Sr5MgSe6 (C2/m) was studied in ML-r²SCAN+rVV10, where its Debye temperature ΘD based on the mean phonon frequency ⟨ω⟩ equals 237 K.